Estimates from a network trained on simulations for possibly hypothetical materials (not simulated directly)

Within ML-HSE06, the point defect Fe_Ti in sphene (calcium titanium silicate) (space group C2/c) (remark: further charges may be stable) is found to have an ε(0/1-) − Ev of 1.6 eV.